Machine-learning estimates, not calculations

1. cubic CdS(100)/CdGeAs₂(100) stack: surrogate r²SCAN+rVV10 work of separation 1.5 J/m²
2. Cr₂AlC(0001)/AgLaOS(102) stack: surrogate r²SCAN+rVV10 (remark: this method failed a lab check: work of separation) work of separation 2.02 J/m²
3. Cmcm FeAl6(001) on Pbam Y4C5(010): surrogate r²SCAN+rVV10 work of separation 2.74 J/m²
4. RuAs₂(001)/BaMg₂Sb₂(0001) stack: surrogate r²SCAN+rVV10 work of separation 1.37 J/m²
5. Zr₅Al₃C(101̄0)/LiPd(0001) stack: surrogate r²SCAN+rVV10 work of separation 3.57 J/m²
6. P63/mmc Be(0001) on Pm-3m ThRh3(111): surrogate r²SCAN+rVV10 work of separation 4.08 J/m²
7. TiO₂(100) (P4₂/mnm)/AgYTe₂(100) stack: surrogate r²SCAN+rVV10 work of separation 0.71 J/m²
8. Ag₃Sn(100)/PrB₆(111) stack: surrogate r²SCAN+rVV10 work of separation 1.28 J/m²
9. TaO₂(110)/TiSi(001) stack: surrogate r²SCAN+rVV10 work of separation 1.41 J/m²
10. Cu(110)/AlB₂(0001) stack: surrogate r²SCAN+rVV10 work of separation 3.33 J/m²
11. Pm-3m TiRe(111) on F-43m InP(111)B: surrogate r²SCAN+rVV10 (remark: this method failed a lab check: work of separation) work of separation 4.85 J/m²
12. Cmcm Zr3AlN(021) on Pm-3m TbZn(110): surrogate r²SCAN+rVV10 work of separation 2.66 J/m²
13. TaO₂(110)/Pd(100) stack: surrogate r²SCAN+rVV10 work of separation 2.09 J/m²
14. LiGa(111)/CoPt(001) stack: surrogate r²SCAN+rVV10 work of separation 3.27 J/m²
15. Lu(0001)/AlB2-type YSi₂(112̄0) stack: surrogate r²SCAN+rVV10 work of separation 2.47 J/m²
16. PbSe(110)/MgF₂(110) stack: surrogate r²SCAN+rVV10 work of separation 0.32 J/m²